Estimated by a model fitted to DFT

Crystal & Space group & System & Method & Result \\
\hline
bixbyite Sc2O3 & - & Hf substituting Sc and migrating via a Sc vacancy in the -2 charge state & ML-HSE06 & kinetic barrier to long-range diffusion 3.25 eV \\
hexagonal La2O3 & P-3m1 & Nb on La's site next to interstitial O & ML-estimated HSE06 & binding energy (positive if they attract) (Nb_La(+2) + O_i(+1) → Nb_La–O_i(+3)) 0.13 eV \\
Y2O3 & Ia-3 & interstitially diffusing P carrying total charge +5, bixbyite & ML-predicted r2SCAN & migration energy 2.98 eV \\
In2O3 & Ia-3 & Cd_In–V_In complex with charge -4, bixbyite & ML-predicted r2SCAN & migration energy 2.05 eV \\